Estimated by a model fitted to DFT

When ZrSi₂ (010) (Cmcm) on top of RbBr (100) (Fm-3m) is calculated with ML-estimated r2SCAN+rVV10 (remark: this method failed a lab check: work of separation), the W_sep is 0.28 J m-2.

When TmTl (111) (Pm-3m) on top of NbGa₃ (001) (I4/mmm) is calculated with ML-estimated r2SCAN+rVV10, the W_sep is 2.28 J m-2.